Estimates, from a fitted model

Columns: ML-estimated elastic stiffness constant C33 [GPa]; ML-estimated Debye θ [K]; ML-estimated thermal conductivity λ [W/(m K)]; ML-estimated bulk modulus [GPa]; ML-estimated average atomic volume [Å³/atom]
Fe4Sb2O9, 259, 467, 5.2, 160, 11.3
CMo, 818, 756, 130, 351, 10.3
MgSrC2O6, 98, 492, 3.14, 83, 11.3
GaRbSe2, 41.3, 174, 1.47, 23.8, 30
Ga0.9Al0.1N, 375, 638, 32.0, 200, 11.4
PrFeSe3 [R-3c], 107, 228, 1.09, 66, 22
CeSi8Mg3, 132, 434, 13.9, 72, 19.3
TiP0.0197B1.9503, 448, 1212, 102, 251, 8.6
Ta2TiB2N, 549, 576, 37.6, 297, 10.7
CaIF, 20.7, 207, 2.33, 24.4, 25
As4Ge3, 86, 276, 5.1, 46.7, 23
Cr2NaRb3O8 [#164], 58, 272, 1.50, 30.9, 17.4
Cr0.3Al0.7F3, 154, 584, 4.56, 66, 12.0
iron sesquisulfide, 120, 376, 5.1, 62, 15.9
Si2Ru, 369, 600, 16.8, 199, 13.8
ZnIF, 28.0, 175, 1.63, 22.6, 24
SiB2F5, 19.4, 210, 2.08, 7.7, 15.2
Y3Ge2, 121, 323, 2.03, 75, 25
NdGdCd, 71, 173, 8.6, 44.0, 29
BrOY, 43.9, 261, 3.88, 42.9, 20
scandium arsenate, 376, 584, 9.3, 175, 11.3
HoNi2Rh2C, 309, 323, 13.6, 191, 13.2
Sr0.96Ca0.04Se2, 75, 232, 1.36, 45.2, 28
Lu2C0.7Si0.3, 148, 265, 4.85, 83, 21
barium bromochloride [#129], 50, 198, 1.06, 31.5, 31
V3Sb5, 126, 259, 3.96, 89, 19.8
P0.7Zn0.3, 121, 404, 7.5, 62, 19.8
W5Sn3, 313, 295, 11.4, 193, 17.8
CoKCl3, 42.3, 212, 1.18, 22.1, 24
K0.85Rb0.15N3, 31.0, 286, 1.88, 18.9, 17.0
Sr2SiBrF7, 83, 313, 1.15, 54, 15.6
FeTl3I5, 25.2, 100, 0.413, 15.0, 38